A fitted model's guesses for known or invented materials

crystal  space group  functional  k-linear conduction-band spin-splitting coefficient [eV Å]
La2O3  P3  ML-r²SCAN with spin–orbit coupling  0.0616